Calculated results with some random noise added

hafnon (HfSiO4), B replacing a Si atom next to a vacant O site | approximate HSE06 (remark: B_Si–v_O(-4) has rearranged away from the named sites; some electrons of B_Si–v_O(-4) may be the host's own; B_Si–v_O(-4) may not be converged; some electrons of v_O(-3) may be the host's own) | binding energy for B_Si(-1) + v_O(-3) → B_Si–v_O(-4) -1.51 eV
c-BN, first-neighbour pair formed by the C_N substitutional defect and O at a site normally held by N | approximate HSE06 | charge-conserving binding energy for C_N(-1) + O_N(+1) → C_N–O_N(0) 0.79 eV